These calculated values have been blurred a little, so none is exact

Compound  Symmetry  Case  Functional  Result
diamond cubic Si  Fd-3m  Au on Si's site next to interstitial Si  approximate HSE06 hybrid DFT  pair binding energy ((Au_{Si}-Si_{i})′ from Au_{Si}′ + Si_{i}^{×}, isolated defects minus complex) 2.08 eV
HfO2  Pca21  N on O's site next to Sr on Hf's site  approximate HSE06 hybrid DFT  pair binding energy ((N_{O}-Sr_{Hf})^{••} from N_{O}^{•••} + Sr_{Hf}′, isolated defects minus complex) 1.86 eV
HfO4Zr  Pc  H–Si complex (H_{i}–Si_{Hf}), chemically ordered alloy  approximate HSE06 hybrid DFT  pair binding energy ((Si_{Hf}-H_{i})^{•} from Si_{Hf}^{×} + H_{i}^{•}, isolated defects minus complex) 1.02 eV
4H-CSi  -  Sc–Ge complex (ScSi–GeSi)  approximate HSE06 hybrid DFT  pair binding energy (Fermi energy at mid-gap, isolated defects minus complex) -0.04 eV
α-Al2O3  R-3c  Si–Ga complex (SiAl–GaAl)  approximate HSE06 hybrid DFT  pair binding energy ((Ga_{Al}-Si_{Al})^{•} from Ga_{Al}^{×} + Si_{Al}^{•}, isolated defects minus complex) 0.09 eV
cubic Sc2O3  Ia-3  interstitial H next to interstitial H  approximate HSE06 hybrid DFT  pair binding energy (Fermi energy at mid-gap, isolated defects minus complex) -0.64 eV
C  Fd-3m  Al on C's site next to N on C's site  approximate HSE06 hybrid DFT  pair binding energy (neutral pair from neutral constituents, isolated defects minus complex) 5.62 eV
wurtzite AlN  P6_3mc  Zn–S complex (ZnAl–SN)  approximate HSE06 hybrid DFT  pair binding energy (Fermi energy at the conduction band edge, isolated defects minus complex) 0.37 eV